compound  space group  system  theory  remark  result
junction between In0.3125Ga0.6875As and Cd0.3125Mg0.6875S0.875Te0.125 on InP(110)  -  -  ML-HSE06+SOC  this method failed a lab check  ΔEv (first layer relative to the second layer) 1.39 eV
monoclinic PtV2O6  C2/m  -  ML-HSE06 hybrid DFT  -  estimated electronic band gap 1.60 eV
orthorhombic Ba5P4  Pnma  -  ML-r2SCAN+rVV10  -  K0 38.0 GPa
Sn (100) on top of baddeleyite-type ZrO2 (111)  -  -  ML-r2SCAN+rVV10 with HSE06 band edges  -  Schottky barrier height for electrons 1.23 eV
monoclinic AgCuMnF6  P21  -  ML-r2SCAN meta-GGA  -  enthalpy of formation -2.10 eV per atom
film of cubic BeTe (110) on tetragonal Cu2ZnSiTe4 (001)  -  -  ML-r2SCAN+rVV10 with HSE06 band edges  -  ΔEv (film relative to the substrate) -1.28 eV
a-HfZrLuSiOx (Hf:Zr:Lu:Si = 64:15:13:8)  -  -  ML-r2SCAN+rVV10  a learned potential made the glass  E 137 GPa
monoclinic Sb (elemental antimony)  C2/m  dilute Si impurity  ML-r2SCAN+rVV10  -  solution energy relative to the elemental solute 0.63 eV